crystal  symmetry  functional  direct absorption onset at α = 1 μm⁻¹ [eV]
Ca<sub>3</sub>As<sub>2</sub>O<sub>8</sub>  Amm2  ML-r2SCAN shifted to the HSE06 gap  6.08
MgYRbBr<sub>6</sub>  Amm2  ML-r2SCAN+rVV10 shifted to the HSE06 gap  5.41
TcLaO<sub>5</sub>  I4<sub>1</sub>/amd  ML-r2SCAN shifted to the HSE06 gap  3.61
S<sub>6</sub>H<sub>10</sub>La<sub>4</sub>  P2<sub>1</sub>/c  ML-r2SCAN+rVV10 shifted to the HSE06 gap  3.91
TiNa<sub>2</sub>F<sub>6</sub>  Fm-3m  ML-r2SCAN shifted to the HSE06 gap  7.30
CuH<sub>16</sub>C<sub>22</sub>N<sub>10</sub>Cl<sub>2</sub>  C2/c  ML-r2SCAN+rVV10 shifted to the HSE06 gap  4.19
YbNbO4  P21/c  ML-r2SCAN shifted to the HSE06 gap  4.37
PuKNa<sub>2</sub>Cl<sub>6</sub>  P2<sub>1</sub>/c  ML-r2SCAN+rVV10 shifted to the HSE06 gap  5.63
C<sub>17</sub>H<sub>13</sub>BrO<sub>2</sub>S  P-1  ML-r2SCAN+rVV10 shifted to the HSE06 gap  3.72
BeCaRb<sub>2</sub>As<sub>2</sub>  P-4m2  ML-r2SCAN+rVV10 shifted to the HSE06 gap  2.09
NiNbS<sub>4</sub>  C2  ML-r2SCAN+U shifted to the HSE06 gap  0.98
ReCa<sub>2</sub>NaN<sub>4</sub>  P2<sub>1</sub>/m  ML-r2SCAN shifted to the HSE06 gap  3.57
K3NbF7  Cm  ML-r2SCAN shifted to the HSE06 gap  4.23
VLi<sub>3</sub>Se<sub>4</sub>  I-42m  ML-r2SCAN+rVV10 shifted to the HSE06 gap  2.44
Cu<sub>2</sub>BaO<sub>2</sub>Cl<sub>2</sub>  P4/mbm  ML-r2SCAN shifted to the HSE06 gap  3.50
Mo<sub>2</sub>ScCsO<sub>8</sub>  P-3m1  ML-r2SCAN shifted to the HSE06 gap  5.39
Zn<sub>3</sub>MgF<sub>8</sub>  Cm  ML-r2SCAN shifted to the HSE06 gap  7.33
LaPrTl2Cr4O12  P2_1/c  ML-r2SCAN shifted to the HSE06 gap  2.53
Sr9Ca3Mg4Te16  P4bm  ML-r2SCAN shifted to the HSE06 gap with spin–orbit coupling  2.70
Sc<sub>3</sub>LuO<sub>6</sub>  Ibca  ML-r2SCAN shifted to the HSE06 gap  5.80
BaCaN2  P-62m  ML-r2SCAN+rVV10 shifted to the HSE06 gap  1.47
C<sub>15</sub>H<sub>12</sub>Cl<sub>2</sub>P<sub>2</sub>  P-1  ML-r2SCAN+rVV10 shifted to the HSE06 gap  4.34
Bi2AgFSe4  Cmcm  ML-r2SCAN+rVV10 shifted to the HSE06 gap  1.11
C<sub>4</sub>Cl<sub>10</sub>N<sub>3</sub>Pt<sub>5</sub>P  P-1  ML-r2SCAN+rVV10 shifted to the HSE06 gap  2.79